Estimated by a model fitted to DFT

According to ML-DFT-HSE06, a Fe-for-Hf substitution paired with a La-for-Hf substitution (Fe(Hf)–La(Hf)) in hafnium(IV) oxide (space group Pca21) has a binding energy for neutral defects (energy released on pairing) of 0.72 eV.